Compound & Space group & System & Method & Remark & Result \\
\hline
Ta-La-Fe-In compound Ta3La4Fe16In & #131 & (001)-oriented surface & ML-r²SCAN & - & workfunction 3.47 eV \\
bismuth manganese oxide (Bi2MnO4) & #14 & - & ML-HSE06 & - & predicted bandgap energy 2.55 eV \\
CaSnO3/LaScO3 interface grown on KTaO3(001) & - & - & an ML model of a dielectric-dependent hybrid + spin-orbit coupling & this method failed a lab check & conduction-band offset (LaScO3 minus CaSnO3) 2.23 eV \\
P6_3/mmc AuSn(10-10) contact to Pmc2_1 ScAlN2(010) [wurtzite (10-10)] & - & - & ML-r²SCAN+rVV10 with HSE06 band edges & this method failed a lab check & Schottky barrier to the conduction band 2.09 eV \\
Ge0.6875Si0.3125/Ge0.28125Si0.71875 interface grown on Si0.71875Ge0.28125(001) & - & - & ML-HSE06 + spin-orbit coupling & this method failed a lab check & conduction-band offset (Si0.71875Ge0.28125 minus Si0.3125Ge0.6875) -0.20 eV \\
TaV2 on InAs(110) & - & - & ML-r²SCAN & - & interfacial energy γ 0.22 J/m² \\
LaAl(BO3)2 & P-1 & - & ML-r²SCAN & - & static dielectric constant ε0 13.0 \\
AlSb/Al0.75Ga0.25As0.3125Sb0.6875 interface grown on In0.25Ga0.75As(001) & - & - & ML-HSE06 + spin-orbit coupling & this method failed a lab check & valence-band offset (AlSb minus Al0.75Ga0.25As0.3125Sb0.6875) 0.16 eV \\